ML estimates for possibly hypothetical materials (not calculations).

compound, symmetry, case, functional, remark, (0/-) level relative to the valence band maximum [eV]
Al2Se3, Cc, Ir on Al's site, ML-r2SCAN with HSE06 band edges, further charges may be stable, 1.33
platinum dioxide (PtO2), Pnnm, substitutional Sm on the Pt site, ML-r2SCAN with HSE06 band edges, further charges may be stable; 4f levels left out, 0.11